Td-MoTe2/1L WSe2 / ML-r2SCAN+rVV10 / rigid work of separation: 0.27 J/m^2
Fe3CoGe (P213, #198), (111) surface plane / ML-RPBE / DFT (RPBE) adsorption energy for N*: -0.59 eV
MgCdSi2P4 (I-4, #82), Ag incorporated on the Si sublattice / an ML model of the study of a defect (r2SCAN, against HSE06's band edges) (remark: further charges may be stable) / formation energy of the defect with the Fermi level at mid-gap, under growth conditions that favour it: 2.53 eV
amorphous ZrAsS (atomic ratio Zr:As:S = 40:14:46) / ML-r2SCAN+rVV10 (remark: a learned potential made the glass) / E: 78 GPa
SiBAs3N8 (F-43m, #216) / ML-r2SCAN / shear modulus: 129 GPa
Sc2SbS (R-3m, #166), (0001) surface plane / ML-r2SCAN / E_vac − E_F: 4.47 eV
iridium (Fm-3m, #225), single silicon impurity atom / ML-r2SCAN / E_sol relative to the pure solute element: -0.43 eV
fcc Cu(110)/cubic Ge(111) junction / ML-r2SCAN+rVV10 (remark: this method failed a lab check) / interface separation energy: 2.48 J/m^2
amorphous SiO2/HfO2 with a mixed-oxide dipole layer (75% Y, 25% Ge) / ML-r2SCAN (remark: a learned potential made the glass; this method failed a lab check; the HfO2 is largely crystalline) / threshold voltage shift: -0.306 V
P-3m1 TiSe2(0001) on R-3c Ga2O3(0001) / ML-r2SCAN+rVV10 with HSE06 band edges (remark: this method failed a lab check) / E_c − E_F at the interface: 2.87 eV
CaMn3NCl7 (Cmce), (312) surface, from the bulk band edges / ML-HSE06 / E_vac − E_VBM: 7.17 eV
amorphous Sr41Hf36La23 oxide / ML-r2SCAN+rVV10 (remark: a learned potential made the glass) / energy of formation: -3.53 eV/atom
BiCrGeO5 (P212121, #19) / ML-r2SCAN+U (remark: without LO-TO splitting) / highest Γ-point phonon frequency: 834 cm^-1
Sn(101)/1L SnSe2 / ML-r2SCAN+rVV10 / rigid work of separation: 0.87 J/m^2
InP(001) covered by YAs / ML-r2SCAN / energy per unit interface area: 0.24 J/m^2
Rh(111) in contact with ZrO2(210) (polar orthorhombic hafnia type) / ML-r2SCAN+rVV10 with HSE06 band edges / E_c − E_F at the interface: 2.53 eV
amorphous SiO2/HfO2 with a mixed-oxide dipole layer (75% Tb, 25% Nb) / ML-r2SCAN (remark: a learned potential made the glass; this method failed a lab check; the HfO2 is largely crystalline) / threshold voltage shift: -0.285 V
amorphous Si–Y–Ti–O–N (30.2 at.% Si, 5.7 at.% Y, 2.3 at.% Ti, 38.3 at.% O and 23.5 at.% N) / ML-r2SCAN (remark: a learned potential made the glass) / ΔE_f: -2.28 eV/atom
Sm2Ti2O5S2 (I4/mmm, #139), B incorporated on the O sublattice / ML-HSE06 (remark: further charges may be stable; 4f levels left out) / (-/0) thermodynamic transition level above the valence band edge: 1.20 eV
body-centered cubic Li(110)/MgCu2-type HfMo2(110) junction / ML-r2SCAN+rVV10 (remark: this method failed a lab check) / interface separation energy: 2.27 J/m^2
Gd3MgAlSi3O10N2 (I41/a) / ML-r2SCAN / formation energy per atom: -3.08 eV/atom
In0.1875Al0.8125As0.6875P0.3125/Al0.6875Ga0.3125As0.4375Sb0.5625 on GaAs(001) / ML-HSE06+SOC (remark: this method failed a lab check) / valence-band edge of the first layer above that of the second layer: -1.00 eV
HoNi2In (Pmma, #51) / ML-r2SCAN (remark: 4f levels left out) / estimated band gap: 0.00 eV
Ca3Cu2O7 (I4/mmm, #139) / ML-r2SCAN / Drude plasma frequency: 3.58 eV
AgSn2Te4 (R-3m, #166) / ML-r2SCAN+rVV10 / Drude plasma frequency: 3.16 eV
Pu3Se (P2/m, #10) / ML-r2SCAN / estimated band gap: 0.00 eV
Zr3Ru2O (Cmcm, #63) / ML-r2SCAN+rVV10 / Drude plasma frequency: 3.20 eV
Si3Co5 (Cmmm, #65), (221) surface plane / ML-RPBE / DFT (RPBE) adsorption energy for Cl*: -0.89 eV
Ag2AuPS4 (Pmn21, #31), (010) surface plane / ML-r2SCAN / surface energy σ: 0.16 J/m^2
Ge channel with a Hf0.9P0.1O2.05 dielectric / ML-r2SCAN with hybrid band edges (remark: a learned potential made the glass; this method failed a lab check) / CBO (barrier for electrons): 2.89 eV
SiV2O6F2 (P-3m1, #164) / ML-r2SCAN+rVV10 (remark: without LO-TO splitting) / highest Γ-point phonon frequency: 1073 cm^-1
BaPdNbZn (R3m, #160) / ML-r2SCAN / shear modulus: 18.4 GPa